Estimates, from a fitted model

Columns: ML-estimated volume per atom V₀ [Å³]; ML-estimated ΔH_f [eV/atom]; ML-estimated highest phonon frequency [cm⁻¹]; ML-estimated Young modulus [GPa]
BaZrSe3, 27.6, -1.89, 260, 67
BaCPt4, 17.45, -0.40, 580, 127
CH2O9P2Zr (space group Pna2_1), 12.61, -2.29, 2500, 67
GdH2BrO2, 13.12, -2.21, 2200, 71
Bi4Si2S3O7, 16.20, -1.62, 880, 90
MnSn, 18.71, -0.09, 220, 107
Zn0.33Cr0.67Ti0.93Sb2, 20.4, -0.39, 280, 128
NaBeGeAs2, 20.4, -0.33, 520, 65